Estimated by a model fitted to DFT

AlF₃ (101̄0)–CuPd (110) interface / ML-predicted r²SCAN+rVV10 (remark: this method failed a lab check: a work of adhesion's change between two substrates) / work of separation: 0.27 J/m2
film of orthorhombic Sc₂Te₃ (001) on cubic SrZrO₃ (110) / ML-predicted r²SCAN+rVV10 / work of separation: 1.42 J/m2
film of trigonal CaI₂ (0001) on fluorite CaF₂ (110) / ML-predicted r²SCAN+rVV10 / work of separation: 0.21 J/m2
Fm-3m Al(100) on R-3m RbPrSe2(10-11) / ML-predicted r²SCAN+rVV10 (remark: this method failed a lab check: work of separation) / work of separation: 0.4 J/m2
P6/mmm NbAu2(11-20) on C2/m Ni3Sn4(20-1) / ML-predicted r²SCAN+rVV10 / work of separation: 2.78 J/m2
film of tetragonal PrOI (001) on tetragonal RbAgO (110) / ML-predicted r²SCAN+rVV10 / work of separation: 0.19 J/m2
film of hexagonal TaS₂ (0001) on tetragonal AlInAs₂ (100) [zincblende (110)] / ML-predicted r²SCAN+rVV10 (remark: this method failed a lab check: work of separation) / work of separation: 0.62 J/m2
film of cubic AlP (100) on orthorhombic Sb₂S₃ (100) / ML-predicted r²SCAN+rVV10 / work of separation: 0.59 J/m2
film of hexagonal CuS (0001) on rhombohedral AlF₃ (0001) / ML-predicted r²SCAN+rVV10 (remark: this method failed a lab check: work of separation) / work of separation: 0.57 J/m2
film of cubic ScPt (111) on orthorhombic CaCl₂ (110) / ML-predicted r²SCAN+rVV10 (remark: this method failed a lab check: work of separation) / work of separation: 0.6 J/m2
film of hexagonal NbSe₂ (0001) on hexagonal NbSi₂ (0001) / ML-predicted r²SCAN+rVV10 / work of separation: 1.35 J/m2
film of hexagonal Tm (101̄0) on cubic TmMg (100) / ML-predicted r²SCAN+rVV10 / work of separation: 2.26 J/m2